GeC (P3m1), at 300 K / ML-r2SCAN / lattice thermal conductivity κl in the absence of isotopic disorder: 282 W/m-K
NiMoW3S8 (P6_3mc) / ML-HSE06 / predicted energy gap: 0.94 eV
Co5Te8Pd10Pt3(10-11) surface (P-6m2) / ML-r2SCAN / electron work function: 4.64 eV
MnTi7O16 (P-1) / ML-r2SCAN / ε(0): 58.5